Rough figures, taken from calculations and perturbed at random

Q: What does approximate HSE06 give for an Y_{Hf}-Zr_{Hf} pair in orthorhombic HfO2 (space group Pca21)?
A: The transition level ε(0/-) measured from the VBM is 0.64 eV.